Machine-learning estimates, not calculations

Crystal & Symmetry & System & Theory & Remark & Result \\
\hline
zinc-blende GaAs & F-43m & Mg_Ga-K_i complex & ML-estimated HSE06 & - & pair binding energy for a Fermi level at mid-gap 0.42 eV \\
GaN & - & Te_N–V_N complex with charge +2, wurtzite & estimated r2SCAN & - & migration barrier 4.22 eV \\
monoclinic HfO2 & P21/c & Ag on Hf's site next to N on O's site & surrogate HSE06 & shallow levels aren't counted & ε(0/-1) referenced to the valence band edge 2.52 eV \\
wurtzite BeO & - & nearest-neighbor pair of interstitial H and substitutional Ta on the Be sublattice & surrogate HSE06 & shallow levels aren't counted & energy of the +1/0 transition above the valence band top 5.01 eV \\
crystalline InGaZnO4, with Ga and Zn ordered in rows & - & vacant O site beside Y substituting for In & ML-estimated HSE06 & - & association energy for Y_In(0) + v_O(+2) → Y_In–v_O(+2) -0.07 eV \\
low quartz (SiO2) & - & complex of substitutional iodine on the oxygen sublattice and a tin atom occupying a silicon site & ML-predicted HSE06 & - & binding energy evaluated at mid-gap 0.56 eV \\
θ-Al2O3 & - & nearest-neighbor pair of Zr in place of one Al atom and substitutional Sn on the Al sublattice & estimated HSE06 & shallow levels aren't counted & 0/-1 charge-state transition energy above the VBM 5.71 eV \\
4H-SiC & - & titanium atom occupying a silicon site next to a potassium interstitial & ML-estimated HSE06 & - & pair binding energy at total charge +1 0.39 eV \\